Rough figures, taken from calculations and perturbed at random

## TiO2 (P42/mnm), Hf migration by the vacancy mechanism, rutile, on Ti's site, paired with a vacancy of Ti, charge -4
approximate r2SCAN meta-GGA results
migration barrier along [0 0 1]: 2.16 eV

## GaN (gallium nitride), B-B pair (B<sub>Ga</sub>–B<sub>Ga</sub>)
approximate HSE06 hybrid DFT results
E(0/+1) - E<sub>VBM</sub>: 1.4 eV

## ferroelectric orthorhombic hafnium oxide, Si-N pair (Si<sub>Hf</sub>–N<sub>O</sub>)
approximate HSE06 hybrid DFT results
binding energy of the complex for neutral defects (energy released on pairing): 0.93 eV

## antiferrodistortive strontium titanate, Na-Mg pair (Na<sub>Sr</sub>–Mg<sub>Ti</sub>)
approximate HSE06 hybrid DFT results
remark: sensitive to the host's soft mode; the perfect host can distort, which the reference lacks; the host may rearrange around Mg_Ti–Na_Sr(0); the host may rearrange around Mg_Ti–Na_Sr(-1)
E(−1/0) - E<sub>VBM</sub>: 0.52 eV

## α-quartz silica (#154), S-C pair (S<sub>O</sub>–C<sub>Si</sub>)
approximate HSE06 hybrid DFT results
remark: C_Si–S_O can rearrange into a lower defect; the host may rearrange around C_Si–S_O(+2)
binding energy of the complex for (C<sub>Si</sub>-S<sub>O</sub>)<sup>+2</sup> from C<sub>Si</sub><sup>+1</sup> + S<sub>O</sub><sup>+1</sup> (energy released on pairing): 1.99 eV

## ZnSe (zinc selenide), vacancy-N pair (V<sub>Zn</sub>–N<sub>Se</sub>)
approximate HSE06 hybrid DFT results
remark: N_Se–v_Zn can rearrange into a lower defect
binding energy of the complex for (N<sub>Se</sub>-V<sub>Zn</sub>)<sup>-2</sup> from N<sub>Se</sub><sup>-1</sup> + V<sub>Zn</sub><sup>-1</sup> (energy released on pairing): 0.43 eV

## Si<sub>2</sub>N<sub>2</sub>O (disilicon dinitride oxide) (#36), F-F pair (F<sub>O</sub>–F<sub>O</sub>)
approximate HSE06 hybrid DFT results
E(−2/0) - E<sub>VBM</sub>: 4.51 eV

## AlN (aluminum nitride), Ge-Ca pair (Ge<sub>Al</sub>–Ca<sub>Al</sub>)
approximate HSE06 hybrid DFT results
binding energy of the complex for (Ca<sub>Al</sub>-Ge<sub>Al</sub>)<sup>+2</sup> from Ca<sub>Al</sub><sup>+1</sup> + Ge<sub>Al</sub><sup>+1</sup> (energy released on pairing): 0.18 eV

## WS<sub>2</sub> (tungsten disulfide) (#194), Ti diffusing interstitially, bulk 2H, singly positive, unpaired electrons: 3
approximate r2SCAN meta-GGA results
(0 0 1) in-plane migration barrier: 0.61 eV

## MgO (magnesium oxide), H-Ga pair (H<sub>i</sub>–Ga<sub>Mg</sub>)
approximate HSE06 hybrid DFT results
binding energy of the complex for (Ga<sub>Mg</sub>-H<sub>i</sub>)<sup>0</sup> from Ga<sub>Mg</sub><sup>+1</sup> + H<sub>i</sub><sup>-1</sup> (energy released on pairing): 1.27 eV

## hexagonal lanthanum oxide (#164), vacancy-Zr pair (V<sub>La</sub>–Zr<sub>La</sub>)
approximate HSE06 hybrid DFT results
remark: the host may rearrange around Zr_La–v_La(+1); the host may rearrange around Zr_La–v_La(0)
E<sub>CBM</sub> - E(0/+1): 4.76 eV

## α-Al2O3 (R-3c), Si on Al's site next to Zr on Al's site
approximate HSE06 hybrid DFT results
binding energy of the complex for neutral defects (energy released on pairing): 2.5 eV

## 4H-silicon carbide (#186), C-C pair (C<sub>Si</sub>–C<sub>Si</sub>)
approximate HSE06 hybrid DFT results
binding energy of the complex for neutral defects (energy released on pairing): -0.05 eV

## AlAs (F-43m), Te migration by the vacancy mechanism, zinc-blende, on As's site, paired with a vacancy of As, charge 0
approximate r2SCAN meta-GGA results
energy barrier for three-dimensional migration: 2.16 eV

## cubic indium oxide, vacancy-Hf pair (V<sub>In</sub>–Hf<sub>In</sub>)
approximate HSE06 hybrid DFT results
remark: the host may rearrange around Hf_In–v_In(+1)
binding energy of the complex for (Hf<sub>In</sub>-V<sub>In</sub>)<sup>+1</sup> from Hf<sub>In</sub><sup>+1</sup> + V<sub>In</sub><sup>0</sup> (energy released on pairing): 0.87 eV

## InP (indium phosphide), O-O pair (O<sub>P</sub>–O<sub>P</sub>)
approximate HSE06 hybrid DFT results
E(0/+2) - E<sub>VBM</sub>: 0.48 eV